# ML estimates for real and hypothetical materials (not first-principles results)

Calculations on CdZr on amorphous SiO2 with ML-r2SCAN (remark: a learned potential made the glass; this method failed a lab check) yield an effective work function (EWF) of 3.72 eV.
Calculations on Al2O3 with a Nb3Ba overlayer with ML-r2SCAN (remark: a learned potential made the glass; this method failed a lab check) yield an effective work function (EWF) of 3.29 eV.
With ML-r2SCAN, we obtain for SiO2 with a CaPt overlayer (remark: a learned potential made the glass; this method failed a lab check) an effective work function (EWF) of 3.05 eV.
With ML-r2SCAN, we obtain for SbZr on amorphous Al2O3 (remark: a learned potential made the glass; this method failed a lab check) an effective work function (EWF) of 4.02 eV.
With ML-r2SCAN, we obtain for Al2O3 with a crystalline MoW overlayer, with 7 O/nm² at the interface (remark: a learned potential made the glass; this method failed a lab check) an effective work function (EWF) of 4.88 eV.
With ML-r2SCAN, we obtain for HfO2 with a CaIn overlayer (remark: a learned potential made the glass; this method failed a lab check) an effective work function (EWF) of 3.28 eV.
Calculations on ZrO2 with an AuHf overlayer with ML-r2SCAN (remark: a learned potential made the glass; this method failed a lab check) yield an effective work function (EWF) of 3.73 eV.
Calculations on Al2O3 with a crystalline Ir3Sc overlayer with ML-r2SCAN (remark: a learned potential made the glass; this method failed a lab check) yield an effective work function (EWF) of 4.47 eV.
Calculations on SiO2 with a Ba3Ag overlayer with ML-r2SCAN (remark: a learned potential made the glass; this method failed a lab check) yield an effective work function (EWF) of 2.82 eV.
Calculations on HfO2 with a Sc3Ba overlayer with ML-r2SCAN (remark: a learned potential made the glass; this method failed a lab check) yield an effective work function (EWF) of 3.23 eV.
Calculations on crystalline V3Mo on amorphous HfO2 with 2 O/nm² between them with ML-r2SCAN (remark: a learned potential made the glass; this method failed a lab check) yield an effective work function (EWF) of 3.83 eV.